Estimated by a model fitted to DFT

ML-HSE06 gives the Hf_Ga-In_Ga pair in wurtzite GaN a binding energy of the +1 complex of 0.02 eV. surrogate r2SCAN predicts that Co(i) with charge +1 in In2O3 (bixbyite) has a hopping barrier for long-range diffusion of 0.91 eV. ML-predicted HSE06 predicts that Sn substituting for Zn and one Ga atom in place of a host Zn atom side by side in B4 ZnO has an association energy for Ga_Zn(+1) + Sn_Zn(+2) → Ga_Zn–Sn_Zn(+3) of -0.85 eV. ML-predicted HSE06 gives a nearest-neighbor pair of an O_i interstitial and Sn in place of one Ge atom in zinc-blende SiGe (an ordered alloy) a complex binding energy for total charge 0 of 0.02 eV. estimated HSE06 gives S_int carrying total charge +2 in Si3N4 (β-phase) a migration enthalpy of 0.78 eV. estimated HSE06 predicts that a single Se atom replacing O and one Zn atom in place of a host Si atom on neighbouring sites in quartz (SiO2) (P3221) has a binding energy (positive if they attract) (Fermi level at the conduction band's bottom) of 0.7 eV. ML-estimated HSE06 predicts that the nearest-neighbour configuration of N on the O sublattice and a vacant Hf site in Hf0.5Zr0.5O2 in hafnia's polar orthorhombic form, with Hf and Zr in alternate (001) planes (remark: shallow levels aren't counted) has a -2/-3 transition level relative to the CBM (downward) of 2.67 eV. estimated HSE06 gives the first-neighbour pair formed by the Na-on-Ga substitution and the Ga monovacancy in β-Ga2O3 a binding energy (positive if they attract) (Na_Ga(-2) + v_Ga(-1) → Na_Ga–v_Ga(-3)) of -0.19 eV. surrogate HSE06 gives a complex of Ag at an Al site and an O atom occupying a N site in wurtzite AlN (P63mc) a reaction energy gain for Ag_Al(-1) + O_N(+1) → Ag_Al–O_N(0) of 1.41 eV. ML-predicted r2SCAN gives Re_i with charge 0 in cuprite Cu2O a migration energy of 1.09 eV. ML-predicted HSE06 predicts that O on the N sublattice directly beside Ag occupying one Si site in orthorhombic Si2N2O (remark: shallow levels aren't counted) has a transition level below conduction band (-1/-2) of 4.16 eV. surrogate HSE06 predicts that substitutional P on the C sublattice next to W at a C site in 4H-SiC has a binding energy when E_F lies at mid-gap of -0.6 eV. ML-estimated HSE06 gives Cr interstitial carrying total charge +1 in cubic BN a rate-limiting migration barrier of 1.74 eV. estimated HSE06 gives the interstitial Sb atom with charge +3 in Ge (Fd-3m) (diamond-cubic) a kinetic barrier to long-range diffusion of 1.47 eV. estimated HSE06 gives a Ni_i interstitial beside zirconium substituting for oxygen in monoclinic ZrO2 (P21/c) a binding energy (positive if they attract) (between neutral defects) of 1.17 eV. surrogate HSE06 gives the Be_Ga-Co_i complex in CuAu-type InGaAs2 (an ordered alloy) a neutral binding energy of 1.14 eV. ML-HSE06 predicts that a Mo_Ti substitution next to a Cu interstitial in rutile TiO2 (remark: shallow levels aren't counted) has a charge transition level (+1/0) below the conduction band minimum of 0.22 eV. surrogate HSE06 predicts that interstitial tantalum diffusion in Al2O3 (R-3c) (corundum, charge +1) has a long-range migration barrier of 2.78 eV. ML-predicted HSE06 predicts that a complex of Si substituting for Ce and Nb at a site normally held by Ce at nearest-neighbour separation in ceria (CeO2) (Fm-3m) has a defect-pair binding energy for Nb_Ce(-1) + Si_Ce(0) → Nb_Ce–Si_Ce(-1) of 0.29 eV. ML-HSE06 gives the La-on-In substitution paired with a single P atom replacing In at nearest-neighbour distance in zinc-blende InP an energy released by the reaction La_In(0) + P_In(+1) → La_In–P_In(+1) of 0.29 eV. ML-r2SCAN predicts that interstitial bromine diffusion in Si (Fd-3m) (diamond-cubic, charge -1) has a migration enthalpy of 1.17 eV. surrogate r2SCAN gives migration of interstitial Cl in MgO (Fm-3m) (rock-salt, charge +1) a long-range migration barrier of 1.97 eV. ML-HSE06 predicts that the complex formed by substitutional O and a vanadium interstitial defect in cubic diamond (carbon) has a binding energy (positive if they attract) (O_C(-1) + vanadium_i(0) → O_C–vanadium_i(-1)) of 5.53 eV. estimated HSE06 gives the B_Zn substitutional defect paired with a vacant Zn site at nearest-neighbour distance in zinc-blende ZnS (remark: shallow levels aren't counted) a ε(+1/-1) referenced to the valence band edge of 0.62 eV.